{"compound": "As4 Cd1 Ge2 Mg1", "space_group": "I-4", "system": "H interstitial", "method": "an ML model of the study of a defect (r2SCAN+rVV10, against HSE06's band edges)", "remark": "further charges may be stable", "E_f(defect) at E_F = (E_V + E_C)/2 for the most favorable chemical potentials [eV]": 1.49}
{"compound": "Mn1 O4 Sr3", "space_group": "Pmmm", "method": "ML-HSE06 hybrid DFT", "predicted bandgap [eV]": 3.38}